Surrogate-model predictions (not calculations)

With ML-DFT (r2SCAN), we obtain for Ti₂₀SbS₃₆ [P3, #143] an energy of formation of -1.50 eV per atom. Calculations on a film of nickel diantimonide on β-Ga₂O₃(001) with ML-DFT (r2SCAN) yield an interface energy of 1.47 J/m².